According to ML-r2SCAN+rVV10, YSi(010) with a Sb(0001) overlayer (remark: this method failed a lab check) has an ideal work of separation (W_sep) of 1.24 J m⁻². According to ML-r2SCAN+rVV10, NiSi(210) with an Ir(111) overlayer (remark: this method failed a lab check) has an ideal work of separation (W_sep) of 4.06 J m⁻².